Provenance: each value below was estimated by a machine-learned model emulating the named method, and none was calculated or measured. Some random noise has been added.

Property: interstitial binding energy (relative to the existing neutral cluster and a distant neutral interstitial, positive if bound); system: the Ti_i defect held at a vacancy whose nearest neighbours include three Sb in germanium; ML-estimated HSE06 value: 1.6 eV.
With the ML-estimated HSE06 functional, the trap binding energy (last interstitial only, all species neutral, positive if trapped) for a monovacancy with two N substituted in its first shell in silicon after capturing Cu at an interstitial site works out to 2.87 eV.
ML-estimated HSE06 puts the pair stabilization energy (energy saved by combining two neutral defects into a neutral complex) for the Na interstitial in the first coordination shell of an extra Na atom between lattice sites in Si at 0.7 eV.
ML-estimated HSE06 | a single CBe3V defect in Si (Fd-3m) | total binding energy (neutral cluster relative to all its separate neutral parts, positive if bound) | 5.13 eV
The short answer is that the ML-estimated HSE06 defect-defect binding energy for a pair of adjacent defects in SiGe (F-43m) comprising the P-on-Ge substitution and the C-on-Ge substitution (remark: all defects neutral) is about 0.6 eV.
The binding energy (drop in energy from two distant neutral defects to one neutral pair) obtained with ML-estimated HSE06 for the nearest-neighbour configuration of interstitial F and one Mg atom in place of a host Ge atom in Ge (Fd-3m) is 1.46 eV.
In this work, the interstitial trapping energy for one Cl atom in an interstitial position bound to a vacant site bordered by two In in substitutional positions in Si (remark: all defects neutral) at the ML-estimated HSE06 level is 3.9 eV.
The ML-estimated HSE06 data give the total binding energy (neutral cluster relative to all its separate neutral parts, positive if bound) for a vacant site bordered by two C and one Te in substitutional positions in Si as about 4.3 eV.
The ML-estimated HSE06 result for the binding energy (cost of moving the two defects far apart, all species neutral) of the Zn interstitial with interstitial Zn as its nearest neighbour in silicon is 0.74 eV.
